Approximate values: calculated results with some random noise added.

With approximate r2SCAN+rVV10 with HSE06 band edges, the conduction band offset ΔE$_{c}$ (positive if lower in the bottom layer) for GaSe on WTe2 is -0.41 eV.
Using approximate r2SCAN+rVV10 with HSE06 band edges, we find that the conduction band offset ΔE$_{c}$ (positive if lower in the bottom layer) for PbI2 on BiITe is about 0.3 eV.
This section concerns 1L-ZrSe$_{2}$/1L-In2Se3-oct, whose conduction band offset ΔE$_{c}$ (positive if lower in the bottom layer) in approximate r2SCAN+rVV10 with HSE06 band edges is about -0.1 eV.
Checked the approximate r2SCAN+rVV10 with HSE06 band edges conduction band offset ΔE$_{c}$ (positive if lower in the bottom layer) for 1L-MoSeTe/1L-SnS$_{2}$ (remark: unreliable, as it has next to no gap) and got 1.8 eV.
The approximate r2SCAN+rVV10 with HSE06 band edges number for the conduction band offset ΔE$_{c}$ (positive if lower in the bottom layer) of 1L-PdSe$_{2}$/1L-PtS$_{2}$ is about 0.79 eV.
Going by approximate r2SCAN+rVV10 with HSE06 band edges, the conduction band offset ΔE$_{c}$ (positive if lower in the bottom layer) for 1L-CF/1L-SnS should be about -1.45 eV.
The entry for In2Se3-tet on GeI2 records the approximate r2SCAN+rVV10 with HSE06 band edges conduction band offset ΔE$_{c}$ (positive if lower in the bottom layer) as -0.68 eV.
Question: For HfNCl on MoS2, what is the conduction band offset ΔE$_{c}$ (positive if lower in the bottom layer) in approximate r2SCAN+rVV10 with HSE06 band edges? Answer: about -0.59 eV.
Estimated conduction band offset ΔE$_{c}$ (positive if lower in the bottom layer) for 1L-PbI$_{2}$/1L-MoSe$_{2}$ (approximate r2SCAN+rVV10 with HSE06 band edges): about -0.08 eV.
For 1L-WSeTe/1L-MoSeTe, we find the approximate r2SCAN+rVV10 with HSE06 band edges conduction band offset ΔE$_{c}$ (positive if lower in the bottom layer) to be 0.1 eV.
For 1L-HfNI/1L-HgI$_{2}$, the conduction band offset ΔE$_{c}$ (positive if lower in the bottom layer) at the approximate r2SCAN+rVV10 with HSE06 band edges level of theory is 0.1 eV.
The approximate r2SCAN+rVV10 with HSE06 band edges data give the conduction band offset ΔE$_{c}$ (positive if lower in the bottom layer) for 1L-LaOCl/1L-WS$_{2}$ as about 1.30 eV.
Note that the approximate r2SCAN+rVV10 with HSE06 band edges conduction band offset ΔE$_{c}$ (positive if lower in the bottom layer) for 1L-MoSSe/1L-PtSSe is about 0.4 eV.
